formula  space group  method  density of states effective mass of holes [m_e]
Nb2In3Co3SeS11  I-4  ML-r2SCAN meta-GGA  5